Output of a DFT surrogate for possibly hypothetical materials

With ML-r2SCAN, we obtain for I2CoSn6 [Cmmm] a Debye temperature of 175 K.
Calculations on palladium gallium molybdenum oxide (PdGa₂MoO₆) [C2/c] with ML-r2SCAN+U yield a Debye temperature of 424 K.
Calculations on La2MgO4 [Pnma] with ML-r2SCAN yield a Debye temperature of 350 K.
Calculations on yttrium silver fluoride (Y₂AgF₇) [R3̄m] with ML-r2SCAN yield a Debye temperature of 345 K.
With ML-r2SCAN, we obtain for Ca2MgPd3Sb4 [P-4m2] a Debye temperature of 199 K.
With ML-r2SCAN, we obtain for rhodium aluminum germanide (Rh₂Al₈Ge) [C2/m] a Debye temperature of 491 K.
With ML-r2SCAN, we obtain for actinium silver sulfide (Ac₄Ag₂S) [C2/m] a Debye temperature of 149 K.
Calculations on Ni₂O₈Se₃ [C2/c] with ML-r2SCAN+U yield a Debye temperature of 369 K.